{"compound": "GaN channel with an a-Ba0.9Y0.1O1.05 dielectric", "method": "ML-r2SCAN with hybrid band edges", "remark": "a learned potential made the glass; this method failed a lab check", "conduction-edge offset (Ba0.9Y0.1O1.05 minus GaN) [eV]": 0.8}
{"compound": "4H-SiC channel with an a-MgTiS3 dielectric", "method": "ML-r2SCAN with hybrid band edges", "remark": "a learned potential made the glass; this method failed a lab check", "conduction-edge offset (MgTiS3 minus 4H-SiC) [eV]": 0.0}
{"compound": "amorphous BeSiO3 on 4H-SiC", "method": "ML-r2SCAN with hybrid band edges", "remark": "a learned potential made the glass; this method failed a lab check", "conduction-edge offset (BeSiO3 minus 4H-SiC) [eV]": 2.6}
{"compound": "amorphous NbYO4 on Ga2AsSb", "method": "ML-r2SCAN with hybrid band edges", "remark": "a learned potential made the glass; this method failed a lab check", "conduction-edge offset (NbYO4 minus Ga2AsSb) [eV]": 1.6}
{"compound": "amorphous B0.8Sr0.2O1.4 on GaP", "method": "ML-r2SCAN with hybrid band edges", "remark": "a learned potential made the glass; this method failed a lab check", "conduction-edge offset (B0.8Sr0.2O1.4 minus GaP) [eV]": 2.7}
{"compound": "Si channel with an a-Al0.5Sr0.5O0.76N0.33 dielectric", "method": "ML-r2SCAN with hybrid band edges", "remark": "a learned potential made the glass; this method failed a lab check", "conduction-edge offset (Al0.5Sr0.5O0.76N0.33 minus Si) [eV]": 0.9}
{"compound": "amorphous Hf0.6Si0.4O2 on monolayer MoS2", "method": "ML-r2SCAN with hybrid band edges", "remark": "a learned potential made the glass; this method failed a lab check", "conduction-edge offset (Hf0.6Si0.4O2 minus MoS2) [eV]": 2.5}
{"compound": "InSb channel with an a-In2Mg2O5 dielectric", "method": "ML-r2SCAN with hybrid band edges", "remark": "a learned potential made the glass; this method failed a lab check", "conduction-edge offset (In2Mg2O5 minus InSb) [eV]": 0.9}
{"compound": "1L MoS2 channel with an a-Ge0.9Dy0.1O1.95 dielectric", "method": "ML-r2SCAN with hybrid band edges", "remark": "a learned potential made the glass; this method failed a lab check; 4f levels left out", "conduction-edge offset (Ge0.9Dy0.1O1.95 minus MoS2) [eV]": 0.8}
{"compound": "amorphous Y0.7Zr0.3O1.41N0.16 on GaN", "method": "ML-r2SCAN with hybrid band edges", "remark": "a learned potential made the glass; this method failed a lab check", "conduction-edge offset (Y0.7Zr0.3O1.41N0.16 minus GaN) [eV]": 1.4}
{"compound": "Si channel with an a-Be0.9Hf0.1O1.1 dielectric", "method": "ML-r2SCAN with hybrid band edges", "remark": "a learned potential made the glass; this method failed a lab check", "conduction-edge offset (Be0.9Hf0.1O1.1 minus Si) [eV]": 2.5}
{"compound": "InAs channel with an a-La0.6P0.4O1.16N0.5 dielectric", "method": "ML-r2SCAN with hybrid band edges", "remark": "a learned potential made the glass; this method failed a lab check", "conduction-edge offset (La0.6P0.4O1.16N0.5 minus InAs) [eV]": 3.6}